However they are worded, all statements below give machine-learned estimates of the named method's results, not calculations or measurements. Some random noise has been added.

Modelling the S–Al complex (Sᵢ–Al(Si)) in diamond cubic Si with estimated HSE06 hybrid DFT, one finds that the pairing energy (> 0 is attractive) for neutral defects is 0.6 eV.
Estimated HSE06 hybrid DFT | a complex of a substitutional vanadium atom and S at an interstitial site in germanium (Ge) | binding energy (positive if they attract) (between neutral defects) | about 1.4 eV
The estimated HSE06 hybrid DFT result for the full dissociation energy (cost of separating the cluster into a vacancy and individual dopants, all neutral) of a vacancy whose nearest neighbours include one Sn and two Se in diamond cubic Si (Fd-3m) is about 6.24 eV.
For a system consisting of the Co–Hf complex (Co$_\text{Ge}$–Hf$_\text{i}$) in diamond-cubic Ge, the estimated HSE06 hybrid DFT binding energy of the complex (neutral defects, positive = bound) is 2.32 eV.
For reference, the estimated HSE06 hybrid DFT trapping energy (energy released when the neutral cluster binds one more neutral interstitial) for Na at an interstitial site trapped by a dopant-vacancy complex of composition N3V in diamond cubic Si is about 3.54 eV.
The estimated HSE06 hybrid DFT incremental interstitial binding energy for Si containing the W_i defect attached to a dopant-vacancy complex of composition Te3V (remark: all defects neutral) is 1.3 eV.
Our estimated HSE06 hybrid DFT estimate of the binding energy (positive if they attract) (between neutral defects) for the (Ni_i + In_Ge) complex in zinc-blende SiGe (alloy in an ordered configuration) is 1.33 eV.
The estimated HSE06 hybrid DFT result for the pair binding energy (energy cost of separating the pair) for neutral defects of the Mg-O pair (Mg_Ge–O_Ge) in Ge (germanium) is 2.5 eV.
The estimated HSE06 hybrid DFT result for the binding energy (positive if they attract) (between neutral defects) of the (Ti_{Si} + Zr_{i}) complex in diamond cubic elemental silicon is 1.4 eV.
The incremental interstitial binding energy for the complex formed when an interstitial Co atom joins a monovacancy with two S substituted in its first shell in diamond-cubic germanium (remark: all defects neutral), according to estimated HSE06 hybrid DFT, is 2.9 eV.
